Machine-learning estimates, not calculations

{"compound": "4H-SiC", "system": "Cl_C-Ti_Si pair", "method": "ML-predicted HSE06", "Fermi-level-dependent binding energy at the conduction band's bottom [eV]": 1.39}